## Al12Mo (space group Im-3, #204), neutral aluminum vacancy, in the aluminum-rich limit
ML-r2SCAN results
change of net moment: 0.00 μB

## ScNaTe2 (space group F-43m, #216), T/K = 300
ML-r2SCAN results
isochoric heat capacity: 1.35 MJ/(m³ K)

## Pd5SrSi (space group I-43m, #217)
ML-r2SCAN results
sunlight absorbed by an opaque piece: 43.4 %

## CaSn3Zn4 (space group P4/mmm)
ML-r2SCAN results
transverse sound speed: 1.51 km/s

## Zr2MgF10 (space group C2/c, #15), T/K = 300
ML-r2SCAN results
lattice thermal conductivity: 1.85 W/(m K)

## Ca6Mg5Al2Si11O36 (space group P1)
ML-HSE06 results
reflectance below the gap: 0.0627

## ZnMnYSbF4 (space group R3, #146)
ML-r2SCAN results
cohesive energy: 4.40 eV/atom

## Zr2TiO6 (space group P42/mnm, #136)
ML-r2SCAN results
hole polaron mass: 3.7 m_e

## La2Co2SiGeRu2 (space group C2)
ML-r2SCAN results
isochoric specific heat at 298 K: 0.266 J/(g K)

## Ni3TeO6 (space group Ia-3, #206)
ML-r²SCAN+U results
formation energy with spin-orbit coupling: -1.22 eV/atom

## HfGa3 on 6H-SiC(0001)
ML-r²SCAN with HSE06 band edges results
remark: this method failed a lab check
hole barrier: 1.94 eV

## CdY6As2 (space group P-62m, #189)
ML-r2SCAN results
bulk over shear modulus: 1.78